Estimates for ideal, clean interfaces

Q: What does ML-estimated r²SCAN+rVV10 give for P6₃/mmc Co (10-10) with an Im-3m Li (110) overlayer?
A: The work per unit area to separate the interface into two free surfaces is 2.35 J/m2.

Task: estimate the ML-estimated r²SCAN+rVV10 result for I-4 Ti₃Ge (110) with a P6/mmm YGa₂ (11-20) overlayer.
Answer: work per unit area to separate the interface into two free surfaces 2.53 J/m2

Q: What does ML-estimated r²SCAN+rVV10 give for P4/mbm Ta₃B₂ (111) with an Im-3m Fe (110) overlayer?
A: The work per unit area to separate the interface into two free surfaces is 4.89 J/m2.

Q: What does ML-estimated r²SCAN+rVV10 give for Fm-3m CrN (100) with a Pa-3 CuS₂ (100) overlayer (remark: this method failed a lab check: work of separation)?
A: The work per unit area to separate the interface into two free surfaces is 0.95 J/m2.

Q: What does ML-estimated r²SCAN+rVV10 give for I4mm BaSrTi₂O₆ (100) [perovskite (110)] with a P6₃/mcm Zr₅Ge₃ (10-10) overlayer (remark: this method failed a lab check: work of separation)?
A: The work per unit area to separate the interface into two free surfaces is 2.61 J/m2.

Q: What does ML-estimated r²SCAN+rVV10 give for P2₁2₁2₁ Ag₂GeO₃ (011) with a F-43m CdTe (110) overlayer?
A: The work per unit area to separate the interface into two free surfaces is 1.2 J/m2.

Q: What does ML-estimated r²SCAN+rVV10 give for I4/mmm Ba₂SnO₄ (001) with a P6₃mc InN (11-20) overlayer?
A: The work per unit area to separate the interface into two free surfaces is 1.59 J/m2.

Task: estimate the ML-estimated r²SCAN+rVV10 result for a film of Cu₃Au (111) on MgWO₄ (010) (wolframite type) (remark: this method failed a lab check: a work of adhesion's change between two substrates).
Answer: reversible work per unit area to separate the interface into two free surfaces 0.67 J/m2

Q: What does ML-estimated r²SCAN+rVV10 give for P4/nmm PrOCl (001) with an I-4 ZnGa₂Te₄ (100) overlayer?
A: The work per unit area to separate the interface into two free surfaces is 0.2 J/m2.

Task: estimate the ML-estimated r²SCAN+rVV10 result for P6₃/mmc Be (0001) with an I4/mcm CuAl₂ (110) overlayer.
Answer: work per unit area to separate the interface into two free surfaces 2.19 J/m2

Q: What does ML-estimated r²SCAN+rVV10 give for P4₂/mnm IrO₂ (100) with a Fd-3m LaPt₂ (110) overlayer?
A: The work per unit area to separate the interface into two free surfaces is 3.31 J/m2.

Task: estimate the ML-estimated r²SCAN+rVV10 result for P-3m1 Pr₂O₂Se (01-11) with a Pnma CsPbBr₃ (010) overlayer.
Answer: work per unit area to separate the interface into two free surfaces 0.55 J/m2